amorphous Fe57Co28Hf15 was studied in ML-r²SCAN (remark: a learned potential made the glass), where its density equals 9.59 g/cm³. amorphous Si78Na22 oxide was studied in ML-r2SCAN+rVV10 (remark: a learned potential made the glass), where its density equals 2.29 g/cm³. amorphous Si61Al22Se17 oxide was studied in ML-r2SCAN+rVV10 (remark: a learned potential made the glass), where its density equals 2.64 g/cm³. Within ML-r²SCAN, iron-hafnium-phosphorus glass (74 at.% Fe, 11 at.% Hf and 15 at.% P) (remark: a learned potential made the glass) is found to have a density of 8.48 g/cm³.